Surrogate-model predictions

crystal  space group  system  functional  migration barrier [eV]
monoclinic hafnia  No. 14  Ruᵢ diffusion, q=+1  ML-DFT-HSE06  3.19
diamond-cubic carbon  No. 227  Hfᵢ diffusion, q=+2  surrogate DFT-r2SCAN  3.37
tetragonal tin monoxide  No. 129  Feᵢ diffusion, q=+3  ML-predicted DFT-HSE06  0.7
La2O3  P-3m1  Ta migration by the interstitial mechanism, hexagonal, charge +2  surrogate DFT-HSE06  1.72
GaN (gallium nitride)  -  Fᵢ diffusion, q=+1  ML-DFT-r2SCAN  1.72
GaSb (gallium antimonide)  -  interstitial vanadium diffusion, q=+2  surrogate DFT-r2SCAN  1.19
ZnTe (zinc telluride)  -  Hᵢ diffusion, q=+1  ML-predicted DFT-r2SCAN  0.46
CdTe (cadmium telluride)  -  B–vacancy pair moving on the Cd sublattice, q=-1  surrogate DFT-r2SCAN  2
fluorite-type calcium fluoride  No. 225  Ptᵢ diffusion, q=0  ML-predicted DFT-r2SCAN  1.08
TiO2  P42/mnm  Sb migration by the vacancy mechanism, rutile, on Ti's site, paired with a vacancy of Ti, charge -3  ML-estimated DFT-HSE06  2.36
rutile tin dioxide  No. 136  Feᵢ diffusion, q=+2  ML-DFT-r2SCAN  0.55
SiC  P63mc  S migration by the interstitial mechanism, 4H, charge -2  estimated DFT-HSE06  1.69
rutile germania  No. 136  Moᵢ diffusion, q=+3  ML-estimated DFT-r2SCAN  2.15
ZnO  P63mc  Ni migration by the vacancy mechanism, wurtzite, on Zn's site, paired with a vacancy of Zn, charge -1  ML-predicted DFT-r2SCAN  1.05
garnet YAG  No. 230  Cᵢ diffusion, q=+2  ML-predicted DFT-HSE06  1.28
monoclinic zirconium dioxide  No. 14  Se–vacancy pair moving on the O sublattice, q=+2  ML-predicted DFT-r2SCAN  2.49